Calculated results with some random noise added

approximate HSE06 gives C on the O sublattice with one In atom in place of a host Hf atom as its nearest neighbour in baddeleyite-type HfO2 (remark: the host may rearrange around C_O–In_Hf(+5)) a ε(+5/+3) referenced to the valence band edge of 2.92 eV.